A fitted model's guesses for real and hypothetical materials (not first-principles results)

magnesium gallate (MgGa2O4) (space group Imma, no. 74) by ML-DFT-r2SCAN (remark: without LO-TO splitting) → highest zone-center phonon 737 cm-1